At the ML-r2SCAN level, the Fe_Ge–Ge_Fe double antisite in Fe1 Ge2 Sc2 in #12 (charge: 0) shows an energy cost of swapping two nearby atoms of 1.9 eV.
At the ML-HSE06+SOC level, the Sn/Ge$_{0.9375}$Si$_{0.0625}$ heterojunction (substrate: Ge(001)) (remark: this method failed a lab check) shows a valence band step from Si$_{0.0625}$Ge$_{0.9375}$ to Sn of 0.2 eV.